Approximate values from a learned model (not simulated directly).

We ran ML-r2SCAN on BCu2In3 (space group Cmcm) and found that its ε″ (interband, 1.5 eV) is 38.3.